Estimates, from a fitted model

For each compound: ML-estimated bulk modulus K [GPa]; ML-estimated Debye temperature [K]; ML-estimated formation enthalpy per atom [eV/atom]
Y8Sn3Ge9 (yttrium tin germanide): 76 304 -0.79
Zn2TiH2O5: 78 398 -2.0
Sb2Au0.02Fe0.98: 90 339 -0.07
Ca2Cr1.97Fe0.03O5 (calcium chromium iron oxide): 140 502 -2.8
AsC3O4: 9 200 -0.68
Rb2Ni3SnF12 (rubidium nickel tin fluoride): 51 326 -2.6
BaCuC2O6: 50 321 -1.9
Cs3Pd2Cl9: 12 138 -1.4
hexagonal KGd3F10 (potassium gadolinium fluoride) [No. 186]: 78 336 -4.2
Sr0.008Sc0.992As0.994P0.006O4: 170 574 -2.6
Si3Te0.3Se1.7: 30 274 -0.29
Ge0.07SnPd0.93: 110 240 -0.55
lanthanum cerate: 150 410 -3.8
Li2Mn3.17Ni0.83O8 (lithium manganese nickel oxide): 120 518 -2.0
CuSbBrO2: 38 227 -1.1
Hf2MgB (hafnium magnesium boride): 100 300 -0.42
Be12P (beryllium phosphide): 120 1093 -0.10
SrBi2F8: 62 275 -2.9
Ca3Co4As3F6: 78 342 -2.1
LuInO3 (lutetium indium oxide): 170 399 -2.9
hexagonal Hf2AuSe (hafnium gold selenide) [No. 194]: 140 238 -0.9
trigonal YbMn2Sn2 intermetallic [No. 164]: 56 238 -0.35
Co2NdB2C: 180 477 -0.44
Si2AgP3: 90 397 -0.22
Co3Pr6P3H4O20: 100 402 -2.7
TiCuMo intermetallic: 170 400 -0.12
MgSrGeO4: 90 451 -2.8
Pt2Mo3O (platinum molybdenum oxide): 320 364 -0.59
Rh0.55Pt0.45 intermetallic: 270 359 -0.01
KH0.98F0.02: 15 307 -0.35
Sr2Pd3O8 (strontium palladium oxide): 120 366 -1.4
Yb2SbO2: 75 230 -2.7